Task: estimate the ML-DFT-r2SCAN result for La2Ni4InP3 (space group P-4m2).
Answer: spectral reflectance R(λ) at 650 nm 45.3 %

Q: What does ML-DFT-r2SCAN give for SrAgPdP2 (space group P31m)?
A: The C33 is 141 GPa.

Task: estimate the ML-DFT-r2SCAN result for Ba2Sm2MgB2O9 (space group R-3m).
Answer: phonon free energy at 50 K 76.3 meV per atom

Task: estimate the ML-DFT-r2SCAN result for Y3S4Br (space group P2/c).
Answer: phonon free energy at 200 K 11.5 meV per atom